# Neural-network predictions (not calculations)

ML-r²SCAN run on Ni3Ti on top of a-Al2O3 (remark: a learned potential made the glass) finished: unrelaxed work of separation = 2.09 J/m²
ML-r²SCAN run on Ag3Hf on amorphous HfO2 (remark: a learned potential made the glass) finished: unrelaxed work of separation = 1.61 J/m²